Neural-network predictions for materials that may not exist (not calculations):

formula; theory; remark; static dielectric constant
Si0.83Ta0.17O1.22N0.58 glass; ML-r2SCAN meta-GGA; a learned potential made the glass; 7.04